A fitted model's guesses

Q: What does ML-DFT-r2SCAN give for ferric phosphate (No. 152)?
A: The electronic dielectric constant is 3.1.

Task: estimate the ML-DFT-HSE06 result for CsBi4O9 (P2/c).
Answer: electronic dielectric constant 4.9

Task: estimate the ML-DFT-r2SCAN result for RbHo₄Sn₂Br₅Cl₆ (No. 2).
Answer: ε_∞ (r2SCAN) 4.4

Q: What does ML-r²SCANh give for RbHI2 (R-3m)?
A: The electronic dielectric constant is 2.8.

Task: estimate the ML-DFT-r2SCAN result for CdIn₄As₄Se (No. 160).
Answer: ε_∞ (r2SCAN) 12

Q: What does ML-DFT-r2SCAN give for Sr₂HgCdS₄ (No. 69)?
A: The ε_∞ (r2SCAN) is 5.5.

Q: What does ML-r²SCANh give for NpIn₂W₂O₁₂ (No. 178)?
A: The electronic dielectric constant is 4.0.

Q: What does ML-DFT-HSE06 give for MgGeSiO₅ (No. 9)?
A: The electronic dielectric constant is 3.0.

Task: estimate the ML-DFT-r2SCAN result for MgCd₂S₃ (No. 9).
Answer: ε_∞ (r2SCAN) 4.8

Q: What does ML-DFT-HSE06 give for Ca3InSbRu3O16 (P63)?
A: The electronic dielectric constant is 4.4.

Task: estimate the ML-DFT-HSE06 result for HfNH (No. 62).
Answer: electronic dielectric constant 9

Q: What does ML-PBEsol+U give for Cs₂MnSiTa₂O₆F₆ (No. 12)?
A: The electronic dielectric constant is 3.0.

Q: What does ML-r²SCAN+U and HSE06 give for Bi₄Cr₃RhO₁₂ (No. 146)?
A: The electronic dielectric constant is 6.4.

Task: estimate the ML-DFT-r2SCAN result for Y₄Nb₅O₁₇ (No. 2).
Answer: electronic dielectric constant 6.2

Task: estimate the ML-r²SCANh result for vanadyl arsenate (No. 9).
Answer: electronic dielectric constant 3.7

Task: estimate the ML-r²SCAN and r²SCAN+rVV10 result for BaSr7MgSb2AsP3 (Cmc21).
Answer: electronic dielectric constant 7.6

Task: estimate the ML-DFT-r2SCAN result for NaSr₂SiAl₃O₉ (No. 176).
Answer: ε_∞ (r2SCAN) 2.7

Task: estimate the ML-DFT-r2SCAN result for Na₂La₂Hf₃O₁₀ (No. 139).
Answer: electronic dielectric constant 3.9

Q: What does ML-DFT-r2SCAN give for Lu₃AlAu₄I₁₆ (No. 2)?
A: The ε_∞ (r2SCAN) is 4.4.

Q: What does ML-DFT-r2SCAN give for K₃NaTa₃NbO₁₂ (No. 1)?
A: The ε_∞ (r2SCAN) is 4.7.

Task: estimate the ML-DFT-r2SCAN result for Ca₂BiInSe₅ (No. 36).
Answer: electronic dielectric constant 8

Task: estimate the ML-r²SCAN+rVV10 and PBEsol+U result for Mn₇Zn₂₈SnTe₂S₃₅ (No. 82).
Answer: electronic dielectric constant 6.5

Task: estimate the ML-r²SCAN and r²SCAN+rVV10 result for RbYBr3Cl (R-3m).
Answer: electronic dielectric constant 2.9

Q: What does ML-DFT-r2SCAN give for ordered Ga₀.₅Al₀.₅P (No. 115)?
A: The ε_∞ (r2SCAN) is 8.